Ti5Sn3 on ZnS(110); ML-r²SCAN; interface energy: -0.18 J/m²